Surrogate-model predictions

Ga2O3, vacancy-mediated Nb_Ga (V_Ga partner) [-1], β-phase by ML-estimated r2SCAN -> energy barrier for diffusion (excluding formation) 2.62 eV
bulk 2H-WSe2, interstitial Pd atom carrying total charge 0 by surrogate HSE06 -> kinetic barrier to long-range diffusion 1.02 eV
SiC, interstitial P in the 0 charge state, 4H by ML-estimated r2SCAN -> activation energy for migration 1.51 eV
Si, -2 state of C_int, diamond-cubic by ML-r2SCAN -> long-range migration barrier 0.66 eV
zinc-blende ZnSe, mobile interstitial Sc in charge state +3 by ML-estimated HSE06 -> long-range migration barrier 1.36 eV
SiGe, Ni in interstitial configuration [+2], ordered zinc-blende by ML-predicted r2SCAN -> activation energy for migration 0.59 eV
Al2O3, interstitial Re in charge state +2, corundum by surrogate r2SCAN -> energy barrier for diffusion (excluding formation) 3.51 eV
GaP (space group F-43m), vacancy-mediated I diffusion, zinc-blende, on P's site, paired with a vacancy of P, charge +1 by estimated r2SCAN -> hopping barrier for long-range diffusion 3.08 eV
ZrO2 (space group P42/nmc), C migration by the interstitial mechanism, tetragonal, charge -2 by ML-r2SCAN -> diffusion barrier 1.48 eV
zinc-blende ZnS, Ti substituting Zn and migrating via a Zn vacancy, q = 0 by estimated r2SCAN -> migration barrier 1.55 eV
GeO2 (space group P42/mnm), Fe interstitial, q = 0, rutile by estimated HSE06 -> migration barrier 0.37 eV
LiTaO3, Ge_int with charge +4, rhombohedral by surrogate r2SCAN -> long-range migration barrier 2.51 eV
TaN, Au_N–V_N pair, WC-type by ML-estimated r2SCAN -> energy barrier for diffusion (excluding formation) 4.95 eV
GaSb, Pd_int, q = +2, zinc-blende by ML-predicted r2SCAN -> migration enthalpy 0.7 eV
HfO2, Ni_i, q = +1, polar orthorhombic by ML-r2SCAN -> energy barrier for diffusion (excluding formation) 1.66 eV
diamond, +1 state of substitutional Sc on the C sublattice diffusing with a C vacancy by surrogate r2SCAN -> migration barrier 9.16 eV
GaN (space group P63mc), -2 state of substitutional Zr on the Ga sublattice diffusing with a Ga vacancy, wurtzite by estimated HSE06 -> migration enthalpy 2.41 eV
zinc-blende ZnTe, S_Te-V_Te pair with charge +2 by ML-predicted HSE06 -> migration energy 1.42 eV
CaF2, interstitial As atom, q = +5, fluorite-type by ML-r2SCAN -> diffusion barrier 2.62 eV
Y3Al5O12 (space group Ia-3d), +3 state of Ta(i), garnet by estimated HSE06 -> hopping barrier for long-range diffusion 1.44 eV
YF3 (space group Pnma), Ca interstitial [+2], orthorhombic by estimated r2SCAN -> migration barrier 1.57 eV
CoSi2, B_Co–V_Co pair, fluorite-type by ML-predicted r2SCAN -> migration barrier 2.45 eV
Ge (space group Fd-3m), C migration by the interstitial mechanism, diamond-cubic, charge -2 by estimated r2SCAN -> migration energy 0.64 eV
YOF, Pd interstitial in the +1 charge state, rhombohedral by ML-predicted r2SCAN -> energy barrier for diffusion (excluding formation) 1.66 eV
BAs (space group F-43m), Ta hopping via vacancies, zinc-blende, on B's site, paired with a vacancy of B, charge -3 by estimated HSE06 -> migration barrier 3.8 eV
SnO2, Te on interstitial sites in charge state +2, rutile by estimated r2SCAN -> migration enthalpy 1.05 eV
NiSi, In_Si–V_Si pair, orthorhombic by ML-r2SCAN -> energy barrier for diffusion (excluding formation) 1.98 eV
rock-salt TiN, substitutional Be on the N sublattice diffusing with a N vacancy by ML-estimated r2SCAN -> kinetic barrier to long-range diffusion 3.7 eV
Mo (space group Im-3m), S hopping via vacancies, bcc, on Mo's site, paired with a vacancy of Mo by ML-predicted r2SCAN -> long-range migration barrier 1.42 eV
InGaAs2, Ba_i^+2, ordered zinc-blende by ML-estimated r2SCAN -> migration barrier 1.09 eV
W (space group Im-3m), vacancy-mediated Cl diffusion, bcc, on W's site, paired with a vacancy of W by estimated r2SCAN -> migration barrier 1.82 eV
cuprite Cu2O, interstitial Si atom in the +2 charge state by ML-estimated HSE06 -> long-range migration barrier 0.81 eV